# Properties predicted by machine learning for possibly hypothetical materials

ML-r2SCAN+rVV10 predicts that AgCd2GaTe4 (I-42m, tetragonal) has an isotope-pure κph at T = 300 K, averaged over directions (BTE, r2SCAN) of 2.03 W m⁻¹ K⁻¹.